Rough figures, taken from calculations and perturbed at random

{"compound": "wurtzite AlN", "space_group": "P63mc", "system": "complex of O at a N site and O replacing a N atom", "method": "approximate HSE06", "binding energy (positive if they attract) (Fermi level at mid-gap) [eV]": -1.14}
{"compound": "wurtzite GaN", "space_group": "P63mc", "system": "Ca on Ga's site next to Li on Ga's site", "method": "approximate HSE06", "remark": "the host may rearrange around Ca_Ga–Li_Ga(+1)", "binding energy (positive if they attract) (Ca_Ga(0) + Li_Ga(+1) → Ca_Ga–Li_Ga(+1)) [eV]": 1.59}
{"compound": "hexagonal La2O3", "space_group": "P-3m1", "system": "F on O's site next to a vacancy of O", "method": "approximate HSE06", "binding energy of the complex formed via F_O(+1) + v_O(+2) → F_O–v_O(+3) [eV]": -0.48}
{"compound": "rhombohedral LaAlO3", "space_group": "R-3c", "system": "substitutional Ca on the La site and one Si atom in place of a host Al atom on neighbouring sites", "method": "approximate HSE06", "neutral-state association energy [eV]": 5.36}
{"compound": "4H-SiC", "system": "B on Si's site next to interstitial H", "method": "approximate HSE06", "fixed-charge binding energy for B_Si(-1) + H_i(+1) → B_Si–H_i(0) [eV]": 2.46}
{"compound": "InGaZnO4", "space_group": "P2/m", "system": "substitutional Ga on the Zn site adjacent to O at an interstitial site, an ordered alloy", "method": "approximate HSE06", "binding energy (Fermi level at the valence band's top) [eV]": -0.66}
{"compound": "baddeleyite-type HfO2", "system": "substitutional Mg on the Hf site as a nearest neighbour of substitutional Si on the Hf site", "method": "approximate HSE06", "remark": "the host may rearrange around Mg_Hf–Si_Hf(0)", "binding energy for all-neutral constituents [eV]": 1.61}
{"compound": "bixbyite Y2O3", "system": "F on O's site next to Zr on Y's site", "method": "approximate HSE06", "binding energy (positive if they attract) (F_O(-1) + Zr_Y(+1) → F_O–Zr_Y(0)) [eV]": 0.82}
{"compound": "α-Al2O3", "system": "Ca on Al's site next to N on O's site", "method": "approximate HSE06", "remark": "Ca_Al–N_O(+5) may not be converged; N_O(+4) may not be converged", "binding energy (positive if they attract) (Fermi level at the valence band's top) [eV]": 1.78}
{"compound": "BN", "space_group": "F-43m", "system": "C_N-S_N complex", "method": "approximate HSE06", "binding energy (positive if they attract) (C_N(0) + S_N(+1) → C_N–S_N(+1)) [eV]": 1.31}
{"compound": "monoclinic Ga2O3", "system": "Ti on Ga's site next to a vacancy of Ga", "method": "approximate HSE06", "remark": "v_Ga can rearrange into a lower defect", "binding energy (positive if they attract) (Ti_Ga(+1) + v_Ga(-1) → Ti_Ga–v_Ga(0)) [eV]": 1.09}
{"compound": "zinc-blende GaAs", "system": "Be on Ga's site next to a vacancy of Ga", "method": "approximate HSE06", "remark": "Be_Ga–v_Ga can rearrange into a lower defect; v_Ga can rearrange into a lower defect", "binding energy (attraction positive) for Be_Ga(-1) + v_Ga(-3) → Be_Ga–v_Ga(-4) [eV]": -0.95}